Machine-learning estimates, not calculations

Pmmn Cu3Ge(001) on Fd-3m Ge(110)
functional: surrogate r²SCAN+rVV10
remark: this method failed a lab check: work of separation
W_sep: 1.86 J/m^2

Ar(100)/BaSiN2(010) junction
functional: surrogate r²SCAN+rVV10
W_sep: 0.18 J/m^2

I41/amd LuVO4(100) on Fm-3m K2PtCl6(111)
functional: surrogate r²SCAN+rVV10
W_sep: 0.51 J/m^2

Ti2GaN(0001)/HfH2(112) junction
functional: surrogate r²SCAN+rVV10
W_sep: 2.98 J/m^2

I4/mcm TiSb2(101) on R-3m Ti5Al2C3(0001)
functional: surrogate r²SCAN+rVV10
W_sep: 3.36 J/m^2

Hf(10-11)/TiRu(110) junction
functional: surrogate r²SCAN+rVV10
W_sep: 4.33 J/m^2

Pm-3m LuMg(110) on Fd-3m Ge(100)
functional: surrogate r²SCAN+rVV10
remark: this method failed a lab check: work of separation
W_sep: 2.42 J/m^2

CaWO4(112) (scheelite structure)–Ir(001) interface
functional: surrogate r²SCAN+rVV10
remark: this method failed a lab check: a work of adhesion's change between two substrates
W_sep: 0.99 J/m^2